Estimates, from a fitted model

compound | ML-estimated volume per atom V₀ [Å^3]
Hf0.94Ir0.06Ge0.92Te 21.6
Gd3SiSe2 25.1
RbNdSe2O8 15.29
CeGa4 20.3
Sr3Rh4S13 20.0
Na0.95K0.05NdSe2 27.2
Cs2SrO2 25.4
orthorhombic NaO5PTi [Pnma] 11.75
V4BBr2Se4O2F4 19.30
CuAs12N4S12Cl 23.0
LiGeSb 22.3
LaTi2F11 14.30
YVZn4 17.01
SbI2.96S0.04 41.9
C3Sb 14.80
Nd2SCl4 24.8
Tm8Si4H2S6O15 13.73
Mo3H9Br2.7I0.3Cl4O4 16.75
LaFe5 15.59
Cs6Al5Rh3F30 15.43
Na2NiF6 12.32
Na2Ni2Si6O15 12.50
MoReGe 14.80
I4KO2Re 32.7
Ba2SrNiClF7 16.36
CdH8C10I2Br2N2 15.89
CsLuTe3O8 17.83
ZnGeSb2 28.1
H2BaPt2C8N8 17.03
tetragonal MgZn2RuO6 [I4/mmm] 10.67
H7SC6O3Cl2F [P212121] 12.15
Tl2PdF6 16.79